Predictions of a model fitted to DFT for real and hypothetical materials:

C9H9ClO3 (11-2) (P2_1) by an ML model of the study of adsorption in HSE06+D4 (starting from r2SCAN's structures) => adsorption energy of F by HSE06+D4 0.7 eV
Hf2ScB6 (11-21) (P6/mmm) by an ML model of the study of adsorption in HSE06 (starting from r2SCAN's structures) => adsorption energy of H by HSE06 -1.1 eV